Properties predicted by machine learning for possibly hypothetical materials (not simulated directly):

formula, symmetry, system, functional, remark, result
tetragonal HfH2(101)/K2BeF4(100) (Pnma) interface, -, -, ML-r2SCAN+rVV10, this method failed a lab check, ideal work of separation 0.42 J/m2
Bi3CuPd12, No. 123, (0 0 1)-oriented surface, ML-r²SCAN, -, E_vac − E_F 4.43 eV
BFe3Pd12, No. 216, -, ML-r²SCAN, -, predicted energy band gap 0.00 eV
NiCu6Zn2Ca24, No. 12, -, ML-r²SCAN, -, ω_p 2.30 eV
RbH2AsO4, Pna21, (110) surface, ML-r²SCAN, -, ionization potential (IP) 6.52 eV
SnPbNb, No. 43, -, ML-r²SCAN, -, predicted energy band gap 0.00 eV
"β-Al0.5In0.25Ga1.25O3/β-AlGa0.75In0.25O3, coherently strained to (010)-oriented β-AlGaO3", -, -, an ML model of a dielectric-dependent hybrid + SOC, this method failed a lab check, CBM of β-AlIn0.25Ga0.75O3 relative to β-Al0.5In0.25Ga1.25O3 0.42 eV
c-BN(001) covered by TiAl2, -, -, ML-r2SCAN with HSE06 band edges, this method failed a lab check, E_c − E_F at the interface 2.85 eV
fluorite CaF2(110)/cubic BeS(110) heterojunction, -, -, ML-r2SCAN+rVV10 with HSE06 band edges, -, VBM of CaF2 relative to BeS -4.36 eV
ordered Rb0.5K0.5LiS, No. 99, -, ML-HSE, -, high-frequency dielectric constant 3.43
P42/mnm IrO2(100) on C2/c YNbO4(010), -, -, ML-r2SCAN+rVV10, this method failed a lab check, ideal work of separation 1.61 J/m2
single-layer Sb2Te3/Ni(100), -, -, ML-r2SCAN+rVV10 with HSE06 band edges, this method failed a lab check, E_c − E_F at the interface -0.18 eV
ordered TiGe0.125Si0.875, No. 2, "one germanium and one silicon atom with their lattice sites swapped, charge: 0", ML-r²SCAN, -, close anti-site pair energy -0.02 eV
TiLiCsO3, No. 63, -, ML-HSE, -, predicted energy band gap 5.06 eV
PtAgF4, No. 140, -, ML-r²SCAN, -, high-frequency dielectric constant 5.42
Rb2Cs4S7, No. 15, -, ML-r2SCAN+rVV10, -, formation energy per atom -1.10 eV/atom
V2ScO6, No. 30, "one vanadium and one scandium atom with their lattice sites swapped, charge: 0", ML-r2SCAN+U, -, close anti-site pair energy 0.48 eV
pyrite-type PdAs2(100)/scheelite-type ZrGeO4(112) interface, -, -, ML-r2SCAN+rVV10, this method failed a lab check, ideal work of separation 1.10 J/m2
Gd2Ta5Ga3O20, P-1, -, ML-HSE, -, high-frequency dielectric constant 4.32
TiPbO3, No. 99, "Tl_Pb, Δμ at the growth limit of lowest defect ΔH_f", ML-r2SCAN with HSE06 band edges, further charges may be stable, defect formation enthalpy with the Fermi energy at midgap 0.00 eV
ErInMnF6, No. 149, -, ML-r2SCAN+U, -, conduction-band effective mass 0.74 m0
ordered Ba2.5Sr2.5Co2Bi, No. 174, -, ML-r2SCAN+rVV10, -, modulus of rigidity (G) 13.5 GPa
Rb2C6O4I2·2H2O, P21/c, -, ML-HSE, -, high-frequency dielectric constant 3.18
non-crystalline Si18.5Ta11Mg2.9O67.5, -, -, an ML model of a learned potential, -, ρ 4.01 g/cm³
fcc Al(110) deposited on orthorhombic BaZnOS(010), -, -, ML-r2SCAN+rVV10 with HSE06 band edges, this method failed a lab check, E_c − E_F at the interface 0.54 eV
CdZnTeS, Pmn21, -, ML-r²SCAN, -, modulus of rigidity (G) 21.7 GPa
CrMg8Hg2WTe12, P1, -, ML-r2SCAN+rVV10, -, formation energy per atom -0.61 eV/atom
AlN(0001) covered by MoB, -, -, ML-r²SCAN, -, interface energy E_int 3.04 J/m2
NiTl2GeO5, No. 10, (0 0 1)-oriented surface, ML-r²SCAN, -, surface energy per unit area 0.38 J/m2
bcc Li(111)/AlB2-type ThNi2(10-11) interface, -, -, ML-r2SCAN+rVV10, this method failed a lab check, ideal work of separation 1.67 J/m2
Mo2OS3, No. 156, O_Mo, ML-HSE, further charges may be stable, (0/-1) level relative to the valence band maximum 0.85 eV
Ca6Ta4Co3Si3B6, Cmme, (010) surface, ML-r²SCAN, -, E_vac − E_F 2.66 eV